Machine-learning estimates for known or invented materials (not simulated directly).

With ML-r2SCAN, we obtain for Lu3Al5O12 garnet an electron–LO-phonon coupling constant αe of 2.7.